Estimates for ideal, clean interfaces

We ran ML-estimated r²SCAN+rVV10 on MgO2H2(0001) [P-3m1] deposited on GaAs(111)B [F-43m] and found that its work of separation W_sep is 0.66 J/m².
We ran ML-estimated r²SCAN+rVV10 on Zr(0001) [P63/mmc] deposited on Ru2B3(10-12) [P63/mmc] and found that its work of separation W_sep is 5.22 J/m².
When Pmn21 Cu3PSe4(010) on Fdd2 PdF4(110) is calculated with ML-estimated r²SCAN+rVV10, the work of separation W_sep is 1.02 J/m².
When Pt3Sn(111) on B-ended ZrB2(0001) (aluminium diboride structure) is calculated with ML-estimated r²SCAN+rVV10 (remark: this method has passed no lab check, and failed one on pairs that react), the work of separation W_sep is 3.66 J/m².
We ran ML-estimated r²SCAN+rVV10 on Cmcm ScGe2(010) on R-3m NaInS2(10-14) (remark: this method failed a lab check: work of separation) and found that its work of separation W_sep is 1.53 J/m².
We ran ML-estimated r²SCAN+rVV10 on Pd4Se(110) [P-421c] deposited on Zr3Ge(100) [P42/n] and found that its work of separation W_sep is 4.78 J/m².
We ran ML-estimated r²SCAN+rVV10 on GeO2(100) [P42/mnm] deposited on Te(10-10) [P3121] and found that its work of separation W_sep is 0.33 J/m².
We ran ML-estimated r²SCAN+rVV10 on RuB2(100) [Pmmn] deposited on ScPt3(111) [Pm-3m] and found that its work of separation W_sep is 3.72 J/m².
We ran ML-estimated r²SCAN+rVV10 on Sr3Sn2O7(100) [Cmcm] deposited on ZnAl2Te4(100) [I-4] and found that its work of separation W_sep is 0.33 J/m².
When I4/mmm La2BiO2(101) on F-43m InP(110) is calculated with ML-estimated r²SCAN+rVV10 (remark: this method failed a lab check: work of separation), the work of separation W_sep is 0.89 J/m².
When NbIr3(110) [Pm-3m] deposited on MnAl(201) [P4/mmm] is calculated with ML-estimated r²SCAN+rVV10, the work of separation W_sep is 5.11 J/m².
When Pnma ZrPtGe(001) on Pnma YF3(101) is calculated with ML-estimated r²SCAN+rVV10 (remark: this method failed a lab check: work of separation), the work of separation W_sep is 0.87 J/m².
We ran ML-estimated r²SCAN+rVV10 on Mg(0001) on a Sr-terminated orthorhombic perovskite-type SrSnO3(010) substrate (remark: this method failed a lab check: a work of adhesion's change between two substrates) and found that its work of separation W_sep is 0.81 J/m².
When LuIr2(111) [Fd-3m] deposited on Re(10-11) [P63/mmc] is calculated with ML-estimated r²SCAN+rVV10, the work of separation W_sep is 5.33 J/m².
When WC(10-10) [P-6m2] deposited on Cr3C2(100) [Pnma] is calculated with ML-estimated r²SCAN+rVV10, the work of separation W_sep is 5.52 J/m².
When NbB2(11-20) [P6/mmm] deposited on Ta4AlC3(0001) [P63/mmc] is calculated with ML-estimated r²SCAN+rVV10, the work of separation W_sep is 4.76 J/m².